Machine-learning estimates for real and hypothetical materials (not simulated directly).

bromine trifluoride (BrF3) (P4/nmm) by ML-r2SCAN+rVV10 -> average electron effective mass 1.2 m₀
Ru3V2 (I4/mmm) by ML-r2SCAN, quasi-harmonic to first order -> r2SCAN-calculated average linear thermal expansivity at T = 300 K 7 10⁻⁶/K
Cu9BaSi4 (001) (I4/mcm) by ML-r2SCAN -> Ead of O using r²SCAN -0.8 eV
Ga3Hf2C4 (0001) (P6_3/mmc) by ML-LDA -> surface energy per unit area 0.9 J m⁻²
Cu2GdLaO2Te2 (P4mm) by ML-r2SCAN -> hole effective mass 0.6 m₀
SrGeSe2 (Cc) by ML-r2SCAN -> directionally averaged lattice thermal conductivity κl at 300 K for a monoisotopic composition (Peierls–Boltzmann equation, r2SCAN) 1.4 W m⁻¹ K⁻¹
UY3Cs4Se8 (R-3m) by ML-r2SCAN+rVV10 -> predicted band-gap energy 0.2 eV
crystalline CuPt/a-HfSiO4 gate stack, with 4.5 interfacial O atoms per nm² by ML-r2SCAN (remark: a learned potential made the glass) -> W_sep (unrelaxed) 1.2 J m⁻²
MgLa5Si2 (101) (I4/mcm) by ML-r2SCAN -> *OH adsorption energy ΔE from r2SCAN -2.7 eV
glassy Ge3Te62Se35 (at.%) by ML-r2SCAN with HSE06's shift (remark: a learned potential made the glass; this method failed a lab check) -> predicted E_Tauc 0.6 eV
Mg4CdS5 (P-1) by ML-r2SCAN+rVV10 -> average linear thermal expansivity at T = 300 K 14 10⁻⁶/K
Sr3P2O8(0001) on top of Sc2O3(100) by ML-r2SCAN+rVV10 with HSE06 band edges -> valence band discontinuity ΔEv (positive if higher in the film) -0.4 eV
RbBaTiTaO6 (R3m) by ML-HSE06 -> ε∞ 4.6
glassy Si0.57Ta0.25Al0.18O1.08N0.64 by ML-HSE06 (remark: a learned potential made the glass) -> predicted electronic band gap taking tail states into account 3.5 eV
interface of Ba0.5Ca0.5Zr0.75Sn0.25O3 with LaScO3 grown on LaScO3(001) by an ML model of a dielectric-dependent hybrid + spin-orbit coupling (remark: this method failed a lab check) -> conduction band discontinuity ΔEc (positive if higher in the second layer) 0.8 eV
Mg2Sb (001) (I4/mmm) by an ML model of the study of adsorption in HSE06 (starting from r2SCAN's structures) -> CO adsorption energy (HSE06) -0.3 eV
LaSi2Sb (P63/mcm), (10-12) surface by ML-r2SCAN+rVV10 -> surface energy per unit area 0.8 J m⁻²
AlCuCl2Br2 (C2) by ML-HSE06 -> predicted band-gap energy 4.3 eV
HfLa8Si7S4N16 (P2_1) by ML-r2SCAN -> electronic dielectric permittivity εel (r2SCAN meta-GGA) 6.0
Ti3BaN3 (010) (Cm) by ML-r2SCAN -> surface energy per unit area 1.1 J m⁻²
In4MnLiS8 (Cm) by ML-r2SCAN -> Drude plasma frequency 0.6 eV
ScBi3N4 (001) (Cm) by ML-r2SCAN+rVV10 -> surface energy per unit area 0.4 J m⁻²
ZnAl2Te4(100) with a NbAs(101) overlayer by ML-r2SCAN+rVV10 with HSE06 band edges (remark: this method failed a lab check) -> n-type Schottky barrier 1.4 eV
Rh2Ir3Ga8Sc3La4 (P-4m2) by ML-r2SCAN -> modulus of rigidity (G) 36 GPa